Machine-learning estimates, not calculations

Formula & Space group & System & Functional & Remark & Location of ε(-1/-2) above the valence band edge [eV] \\
\hline
alpha-quartz SiO2 & P3221 & Li on Si's site next to interstitial H & surrogate HSE06 & shallow levels aren't counted & 3.72 \\